# Machine-learning estimates

* Te41Sb30Si23Ge6 glass: ML-r2SCAN+rVV10 (remark: a learned potential made the glass) mass density 5.10 g/cc
* amorphous Sb13In7Te80: ML-r2SCAN+rVV10 (remark: a learned potential made the glass) mass density 5.84 g/cc
* amorphous Bi64Zn36 oxide: ML-r2SCAN+rVV10 (remark: a learned potential made the glass) mass density 7.76 g/cc
* SrO–ZrO2 glass (64 mol% SrO, 36 mol% ZrO2): ML-r2SCAN+rVV10 (remark: a learned potential made the glass) mass density 4.70 g/cc